Compound  Symmetry  Theory  Result
triclinic H4O4P2Sr  P-1, #2  ML-r²SCAN+rVV10  vibrational Helmholtz free energy at 600 K 54 meV/atom
orthorhombic AlGaLa  Pnma, #62  ML-r²SCAN  volume-specific absorption cross-section σ_abs/V of a small sphere in H₂O (400–700 nm) 12.5 μm²/μm³